ML-DFT-r2SCAN gives KWSbO5 (P21/c) an equivalent Debye temperature for the first phonon frequency moment of 636 K. ML-r2SCAN+rVV10 gives HfY3K3Se8 (R-3m) an equivalent Debye temperature for the first phonon frequency moment of 256 K. ML-DFT-r2SCAN predicts that Ca2AlGaO5 (Fmmm) has an equivalent Debye temperature for the first phonon frequency moment of 709 K. ML-r2SCAN+U gives CrZnKF6 (P-31c) an equivalent Debye temperature for the first phonon frequency moment of 520 K. ML-r2SCAN+U gives CrAl2Cu3O6 (P2/c) an equivalent Debye temperature for the first phonon frequency moment of 780 K. ML-DFT-r2SCAN gives GaSc4Ge4As3O23 (P-1) an equivalent Debye temperature for the first phonon frequency moment of 812 K. ML-r2SCAN+rVV10 gives RbBaAs (Pnma) an equivalent Debye temperature for the first phonon frequency moment of 157 K. ML-r2SCAN+U+rVV10 predicts that ZnI2 (C2/m) has an equivalent Debye temperature for the first phonon frequency moment of 181 K. ML-DFT-r2SCAN predicts that FrCsV2Te4S14 (C2) has an equivalent Debye temperature for the first phonon frequency moment of 369 K. ML-DFT-r2SCAN predicts that Y2CrO6 (P21/c) has an equivalent Debye temperature for the first phonon frequency moment of 712 K. ML-DFT-r2SCAN predicts that Mn2CaOS2 (Cmce) has an equivalent Debye temperature for the first phonon frequency moment of 432 K. ML-r2SCAN+rVV10 gives Cu3RbO2 (P-3m1) an equivalent Debye temperature for the first phonon frequency moment of 478 K.